Surrogate-model predictions for known or invented materials (not simulated directly):

* HfAuGa in F-43m, interstitial hydrogen (H<sub>i</sub>): ML-r2SCAN with HSE06 band edges (remark: further charges may be stable) transition level above valence band (+1/0) 0.7 eV
* Ba<sub>4</sub>Sb<sub>6</sub>O<sub>19</sub> in I23, interstitial hydrogen (H<sub>i</sub>): ML-HSE06 (remark: further charges may be stable) transition level above valence band (+1/0) 2.7 eV
* SrPa<sub>2</sub>O<sub>6</sub> in C2/m, protactinium-on-strontium antisite (PaSr): ML-HSE06 (remark: further charges may be stable) transition level above valence band (+1/0) 4.5 eV
* titanium(IV) sulfide (TiS<sub>2</sub>) in R-3m, chlorine incorporated on the sulfur sublattice (ClS): ML-HSE06 (remark: further charges may be stable) transition level above valence band (+1/0) 0.6 eV
* FeZn<sub>2</sub>S<sub>3</sub> in Fdd2, interstitial hydrogen (H<sub>i</sub>): ML-HSE06 (remark: further charges may be stable) transition level above valence band (+1/0) 1.2 eV
* Sm<sub>3</sub>YHg<sub>5</sub>O<sub>9</sub>F<sub>4</sub> in P2<sub>1</sub>, native fluorine interstitial (F<sub>i</sub>): ML-r2SCAN with HSE06 band edges (remark: further charges may be stable; 4f levels left out) transition level above valence band (+1/0) 0.7 eV
* Ba<sub>3</sub>NF<sub>3</sub> in P2<sub>1</sub>/m, yttrium incorporated on the barium sublattice (YBa): ML-r2SCAN with HSE06 band edges (remark: further charges may be stable) transition level above valence band (+1/0) 2.2 eV
* Ca<sub>6</sub>Mg<sub>7</sub>H<sub>26</sub> in C2/m, hydrogen-site vacancy (VH): ML-DD-RSH-CAM (remark: further charges may be stable) transition level above valence band (+1/0) 3.5 eV
* BaCaAl<sub>8</sub>Se<sub>14</sub> in Pnma, native barium interstitial (Ba<sub>i</sub>): ML-HSE06 (remark: further charges may be stable) transition level above valence band (+1/0) 3.0 eV
* RbNa<sub>8</sub>Ga<sub>3</sub>P<sub>6</sub> in Pnma, native rubidium interstitial (Rb<sub>i</sub>): ML-r2SCAN+rVV10 with HSE06 band edges (remark: further charges may be stable) transition level above valence band (+1/0) 1.7 eV
* Ba<sub>3</sub>Si<sub>2</sub>As<sub>4</sub> in C2/c, selenium incorporated on the arsenic sublattice (SeAs): ML-DD-RSH-CAM (remark: further charges may be stable) transition level above valence band (+1/0) 1.4 eV
* Ba2MgBiSb in Cmc21, O on Sb's site: ML-HSE06 (remark: further charges may be stable) transition level above valence band (+1/0) 0.8 eV